Estimates, from a fitted model

For each compound: ML-estimated formation enthalpy [eV/atom]; ML-estimated Debye temperature [K]; ML-estimated total thermal conductivity [W/(m K)]; ML-estimated bulk modulus [GPa]
Ge4Au is 0.05 230 18.7 80
Na₂SrO₂ (sodium strontium oxide) is -2.15 460 6.5 66
CsPO₃ is -2.58 230 1.53 24
Pd₀.₂₅Rh₀.₇₅SbS is -0.63 340 5.2 120
Cs₂TcH₆ (cesium technetium hydride) is -0.22 160 1.39 12
SOF₄ is -1.77 160 1.24 6.7
Zr₂B₃ (zirconium boride) is -1.00 780 70 210
Li₀.₈₅Na₀.₁₅F (lithium sodium fluoride) is -3.17 640 6.2 62
GaCuRh2 is -0.42 340 63 200
Ni7Si is -0.23 470 48.9 210
TlSN₃O₆ is -0.40 190 1.17 19
InClO is -1.70 240 6.3 37
CsAuBr₄ (cesium gold bromide) is -0.88 97 0.391 11
VCl5 is -1.08 170 1.28 10
intermetallic ScZr₄ is -0.07 280 15.8 80
Cs4Ho6Cr2O17 is -2.99 300 1.66 79
ZnN₂ (zinc nitride) is 0.12 410 7.4 80
TlCl3 is -0.82 120 0.77 13
LiHCl₂ is -1.39 280 1.75 17
KSrScGe₂O₇ is -2.71 420 2.07 78
Br₀.₄₅Cl₀.₅₅Rb (Fm-3m, no. 225) is -2.14 150 2.06 16
Cs₂RbLaTlCl₇ is -2.18 140 0.382 15
FeS3H3 is -0.33 300 2.34 21
Cu₀.₅₅In₀.₀₅Ge₀.₀₀₄Sn₀.₃₉₆ is -0.06 270 41.5 90